Machine-learning estimates, not calculations

With surrogate r²SCAN+rVV10, we obtain for Ru(0001)/GeO2(101) (rutile structure) (remark: this method failed a lab check: a work of adhesion's change between two substrates) an interfacial work of separation of 2.09 J/m². With surrogate r²SCAN+rVV10, we obtain for orthorhombic TlAgTe(001)/cubic GeTe(111) an interfacial work of separation of 0.57 J/m². Calculations on C2/m CuAl(10-1) on R3c BiAlO3(11-20) with surrogate r²SCAN+rVV10 (remark: this method failed a lab check: work of separation) yield an interfacial work of separation of 2.07 J/m². Calculations on C15 NdMg2(111)/tetragonal AlInAs2(100) [zincblende (110)] with surrogate r²SCAN+rVV10 (remark: this method failed a lab check: work of separation) yield an interfacial work of separation of 1.89 J/m².